Approximate values from a learned model for known or invented materials (not calculations).

According to ML-DFT (r2SCAN), Cs11Mn3Ga6P2H12O36 in P2 has a r2SCAN-calculated ε_inf of 2.76.